{"formula": "CaHf4Ta3WSe10", "sg": "No. 8", "xc": "ML-r²SCAN", "energy of formation [eV/atom]": -1.15}
{"formula": "MgRhZnGa", "sg": "No. 216", "xc": "ML-r²SCAN", "estimated band gap [eV]": 0.00}
{"formula": "Pnma HfSi(210) on P-1 Mg2V2O7(001)", "xc": "ML-r²SCAN+rVV10 with HSE06 band edges", "remark": "this method failed a lab check", "electron barrier [eV]": 0.45}
{"formula": "Sr2CaPd4Sn3", "sg": "P-4m2", "xc": "ML-r²SCAN", "bulk modulus [GPa]": 69}